Surrogate-model predictions

Compound & Symmetry & System & Functional & Result \\
\hline
alpha-quartz GeO$_{2}$ & #152 & carbon dopant on a germanium site complexed with an yttrium dopant on a germanium site & ML-predicted DFT-HSE06 & binding energy (positive if they attract) (C_Ge(0) + Y_Ge(0) → C_Ge–Y_Ge(0)) 1.4 eV \\
rutile SnO$_{2}$ & - & yttrium dopant on a tin site complexed with a zinc dopant on a tin site & estimated DFT-HSE06 & binding energy (positive if they attract) (Y_Sn(-1) + Zn_Sn(-2) → Y_Sn–Zn_Sn(-3)) -0.63 eV \\
monoclinic HfO$_{2}$ & #14 & iron dopant on a hafnium site complexed with an iron interstitial & ML-estimated DFT-HSE06 & binding energy (positive if they attract) (Fe_Hf(-2) + Fe_i(0) → Fe_Hf–Fe_i(-2)) 0.63 eV \\
alpha-GaN & - & phosphorus dopant on a nitrogen site complexed with an iron interstitial & estimated DFT-HSE06 & binding energy (positive if they attract) (P_N(0) + Fe_i(0) → P_N–Fe_i(0)) 0.23 eV \\
c-BAs & - & nitrogen dopant on an arsenic site complexed with a boron vacancy & ML-predicted DFT-HSE06 & binding energy (positive if they attract) (N_As(0) + v_B(-1) → N_As–v_B(-1)) 1.11 eV \\
rhombohedral LaAlO$_{3}$ & - & copper dopant on a lanthanum site complexed with an indium dopant on a lanthanum site & surrogate DFT-HSE06 & binding energy (positive if they attract) (Cu_La(-2) + In_La(0) → Cu_La–In_La(-2)) 0.19 eV \\
InGaZnO$_{4}$ & #10 & aluminum dopant on an indium site complexed with a hafnium dopant on a zinc site, alloy in an ordered configuration & ML-estimated DFT-HSE06 & binding energy (positive if they attract) (Al_In(0) + Hf_Zn(+2) → Al_In–Hf_Zn(+2)) 0.14 eV \\
HfSiO4 & I41/amd & Zn on Si's site next to a vacancy of Si & surrogate DFT-HSE06 & binding energy (positive if they attract) (between neutral defects) 1.34 eV \\
2H-WSe$_{2}$ & - & iron interstitial complexed with a hydrogen interstitial & ML-predicted DFT-HSE06 & binding energy (positive if they attract) (Fe_i(0) + H_i(0) → Fe_i–H_i(0)) 0.49 eV \\
beta-Ga$_{2}$O$_{3}$ & #12 & chlorine dopant on an oxygen site complexed with a strontium dopant on a gallium site & ML-predicted DFT-HSE06 & binding energy (positive if they attract) (between neutral defects) 3.83 eV \\
zinc-blende AlAs & - & barium dopant on an aluminum site complexed with a copper interstitial & estimated DFT-HSE06 & binding energy (positive if they attract) (Ba_Al(-1) + Cu_i(+1) → Ba_Al–Cu_i(0)) 0.69 eV \\
bixbyite In$_{2}$O$_{3}$ & - & potassium dopant on an indium site complexed with a titanium dopant on an indium site & estimated DFT-HSE06 & binding energy (positive if they attract) (between neutral defects) 2.58 eV \\